Predictions of a model fitted to DFT for possibly hypothetical materials:

When ThCo₄Pb [#119] is calculated with ML-r2SCAN meta-GGA, the optical dielectric constant (imaginary part, 633 nm) is 24.9.
When Sc3Nb [Immm] is calculated with ML-r2SCAN meta-GGA, the optical dielectric constant (imaginary part, 633 nm) is 20.0.
We ran ML-r2SCAN meta-GGA on Sr₆Zn₁₆Al₇ [#225] and found that its optical dielectric constant (imaginary part, 633 nm) is 27.8.
When Zr3NiPtAuZn3 [P-6] is calculated with ML-r2SCAN meta-GGA, the optical dielectric constant (imaginary part, 633 nm) is 29.4.
We ran ML-r2SCAN meta-GGA on PrNi₂S₂ [#139] and found that its optical dielectric constant (imaginary part, 633 nm) is 9.9.
We ran ML-r2SCAN meta-GGA on LaPd₃Si [#99] and found that its optical dielectric constant (imaginary part, 633 nm) is 14.8.
We ran ML-r²SCAN+rVV10 on Sc₂SrIr [#71] and found that its optical dielectric constant (imaginary part, 633 nm) is 12.1.
When Ti4Cu4Hg [I4/mmm] is calculated with ML-r2SCAN meta-GGA, the optical dielectric constant (imaginary part, 633 nm) is 23.2.
We ran ML-r2SCAN meta-GGA on VMn₄Rh [#216] and found that its optical dielectric constant (imaginary part, 633 nm) is 34.1.
We ran ML-r2SCAN meta-GGA on YNiGe₃ [#194] and found that its optical dielectric constant (imaginary part, 633 nm) is 26.2.
We ran ML-r2SCAN meta-GGA on Sr₃Mg₂Cu₄ [#12] and found that its optical dielectric constant (imaginary part, 633 nm) is 8.0.
When Mg₆Zn₃Fe₇Ge₃ [#15] is calculated with ML-r2SCAN meta-GGA, the optical dielectric constant (imaginary part, 633 nm) is 21.3.
When Ca2Rh4YP3 [P-4m2] is calculated with ML-r2SCAN meta-GGA, the optical dielectric constant (imaginary part, 633 nm) is 15.7.
When Hf₂Ag₂Si [#127] is calculated with ML-r2SCAN meta-GGA, the optical dielectric constant (imaginary part, 633 nm) is 20.7.
We ran ML-r²SCAN+rVV10 on ordered La₂I₂.₅Cl₀.₅ [#12] and found that its optical dielectric constant (imaginary part, 633 nm) is 5.8.
We ran ML-r2SCAN meta-GGA on Ba₆Cu₆Sn₃PbAu₂ [#75] and found that its optical dielectric constant (imaginary part, 633 nm) is 14.1.
We ran ML-r2SCAN meta-GGA on Ir2BGe [Amm2] and found that its optical dielectric constant (imaginary part, 633 nm) is 16.5.
We ran ML-r2SCAN meta-GGA on Y₂PdAl₈ [#123] and found that its optical dielectric constant (imaginary part, 633 nm) is 26.3.
When FeZr₄Se₈ [#166] is calculated with ML-r²SCAN+rVV10, the optical dielectric constant (imaginary part, 633 nm) is 7.1.
When Mg₅ZrAu₄ [#123] is calculated with ML-r2SCAN meta-GGA, the optical dielectric constant (imaginary part, 633 nm) is 17.2.
When LaRhGeSi₂ [#107] is calculated with ML-r2SCAN meta-GGA, the optical dielectric constant (imaginary part, 633 nm) is 22.9.
We ran ML-r2SCAN meta-GGA on Sr2LaMn3Rh6 [Amm2] and found that its optical dielectric constant (imaginary part, 633 nm) is 19.8.
When GdScInIr₅Rh [#164] is calculated with ML-r2SCAN meta-GGA, the optical dielectric constant (imaginary part, 633 nm) is 28.4.
We ran ML-r2SCAN meta-GGA on Zr₂TaCu₂Ir [#53] and found that its optical dielectric constant (imaginary part, 633 nm) is 24.7.
We ran ML-r2SCAN meta-GGA on ZrFeP [#62] and found that its optical dielectric constant (imaginary part, 633 nm) is 22.1.
When Ba₂LaRuCl₄ [#12] is calculated with ML-r2SCAN meta-GGA, the optical dielectric constant (imaginary part, 633 nm) is 4.5.
When ordered Ni₃Si₀.₅Sn₀.₅ [#65] is calculated with ML-r2SCAN meta-GGA, the optical dielectric constant (imaginary part, 633 nm) is 19.7.
We ran ML-r2SCAN meta-GGA on CrFeRh₆ [#123] and found that its optical dielectric constant (imaginary part, 633 nm) is 38.8.
When Sr₃Zn₄Cu₂ [#12] is calculated with ML-r2SCAN meta-GGA, the optical dielectric constant (imaginary part, 633 nm) is 9.6.
When La₂NiIrAl₄ [#38] is calculated with ML-r2SCAN meta-GGA, the optical dielectric constant (imaginary part, 633 nm) is 19.1.
We ran ML-r2SCAN meta-GGA on FeZnGe [#131] and found that its optical dielectric constant (imaginary part, 633 nm) is 20.1.
We ran ML-r2SCAN meta-GGA on Cr6IrPt [P4/mmm] and found that its optical dielectric constant (imaginary part, 633 nm) is 29.4.